ML estimates for real and hypothetical materials (not first-principles results)

an ML model of a dielectric-dependent hybrid + SOC run on Bi0.5La0.5InO3/BiYO3 on a (001) Ca0.5Sr0.5TiO3 substrate (remark: this method failed a lab check) finished: VBM of La0.5Bi0.5InO3 relative to BiYO3 = -0.33 eV
an ML model of a dielectric-dependent hybrid + SOC run on NaSbO3/Pb0.5Ca0.5ZrO3 on a (001) KNbO3 substrate (remark: this method failed a lab check) finished: VBM of NaSbO3 relative to Ca0.5Pb0.5ZrO3 = -1.61 eV
an ML model of a dielectric-dependent hybrid + SOC run on SrZrO3/LaY0.75In0.25O3 on a (001) BaTiO3 substrate (remark: this method failed a lab check) finished: VBM of SrZrO3 relative to LaIn0.25Y0.75O3 = -0.49 eV
an ML model of a dielectric-dependent hybrid + SOC run on KNbO3/PbHfO3 on a (001) BaZrO3 substrate (remark: this method failed a lab check) finished: VBM of KNbO3 relative to PbHfO3 = -0.26 eV